Machine-learning estimates for real and hypothetical materials:

compound & space group & system & functional & result \\
\hline
Zn on AlGaN2(10-10) & - & - & ML-r2SCAN & specific interface energy γ$_i$ 1.40 J/m^2 \\
In2ZnNiSe5 & Cmc21 & at 300 K & ML-r2SCAN & monoisotopic lattice thermal conductivity 2.28 W/(m K) \\